A machine-learned model estimated all of the following values to approximate the stated functional; they are not calculations or measurements. Some random noise has been added.

If estimated HSE06 is used for a single Al3V defect in germanium after capturing interstitial Pd, the resulting interstitial detachment energy (cost of moving the added interstitial far from the cluster, all species neutral) is 3.3 eV.
Next is a vacancy with one Te on neighbouring lattice sites in diamond-cubic germanium (Fd3̄m, no. 227) after capturing an interstitial Zr atom, where estimated HSE06 puts the interstitial detachment energy (cost of moving the added interstitial far from the cluster, all species neutral) at 2.67 eV.
Note on a Re-vacancy complex in carbon (Fd-3m): binding energy (positive if they attract) (between neutral defects) with estimated HSE06 is about 7.8 eV.
For the work of separation after relaxation for MgSiN2(100) covered first with an amount of C equivalent to 0.27 ML and then with Fe(110) (remark: this method failed its lab check), the estimated r²SCAN+rVV10 value is 2.2 J/m².
Estimated r2SCAN | a single Ti interstitial at the interface of Si(100) with an overlayer of amorphous HfTiO4 (remark: an idealized interface; a learned potential made the glass) | interface segregation energy (referenced to the dopant inside the semiconductor, negative if the best interface site attracts it) | -1.5 eV
The relaxed work of separation (cost per unit area of detaching the film, with the impurity on the more favourable face) for Pt(111) in contact with Ga-terminated Ti2GaC(0001) across an interface containing P at a coverage of 0.89 ML (remark: not checked against measurements), according to estimated r2SCAN, is 0.8 J/m².
Modelling a layer of Ag(111) on a substrate of MgAl2O4(001) with 1.4e15 atoms/cm² of O sandwiched between them (remark: this method failed a lab check: a work of adhesion's change between two substrates) with estimated r²SCAN+rVV10, one finds that the relaxed separation work (lower of the values for leaving the impurity on the film or on the substrate) is 0.7 J/m².
The estimated HSE06 data give the binding energy Eb (neutral pair from neutral constituents, positive if bound) for a nearest-neighbor Be_{Ge}–Cr_{Ge} pair in α-Ge as 0.07 eV.
The short answer is that the estimated HSE06 binding energy (neutral pair relative to its separate neutral parts, positive if bound) for an adsorbed Na atom paired with a single Bi atom replacing Se at nearest-neighbour distance in monolayer MoSe2 is 1.4 eV.
Entry for LaScO3(010) coated with Nb(110), with F impurities at 1.2e15 cm⁻² at the boundary (remark: this method failed a lab check: a work of adhesion's change between two substrates): estimated r²SCAN+rVV10 relaxed separation work (lower of the values for leaving the impurity on the film or on the substrate) = 1.3 J/m².
The estimated HSE06 result for the interstitial trapping energy (energy before capture minus energy after, neutral charge states throughout) of a vacant site bordered by four Sb in substitutional positions in diamond cubic Si (Fd-3m) after capturing the Zr_i defect is 1.44 eV.
Turning to a pair made of fluorine incorporated on the oxygen sublattice and an interstitial zinc atom in wurtzite BeO, the estimated HSE06 binding energy (positive if they attract) (between neutral defects) amounts to 0.19 eV.
The estimated r2SCAN interface segregation energy for W at an interstitial site at the interface of Si(100) with an overlayer of NiSb (remark: an idealized interface) is -2.71 eV.
The table lists the estimated r2SCAN segregation energy per atom (most stable interface position minus a position inside the semiconductor) for the Li_i defect in the interfacial region of Bi (arsenic type)/Ge(111) (remark: an idealized interface) as -0.3 eV.
The best-site segregation energy (interface minus semiconductor interior) for a substitutional Ga atom sitting between the Mg film and the Si(110) surface (remark: an idealized interface), according to estimated r2SCAN, is about -1.0 eV.
For Be_Si–Zn_Si in diamond cubic elemental silicon, the binding energy (positive if they attract) (between neutral defects) at the estimated HSE06 level of theory is 1.2 eV.
With estimated r2SCAN, the relaxed work of separation (impurity left on the energetically preferred surface) for the Ag(001)/MoSi2(001) interface with an amount of O equivalent to 0.55 ML (remark: not checked against measurements) is about 1.12 J/m².
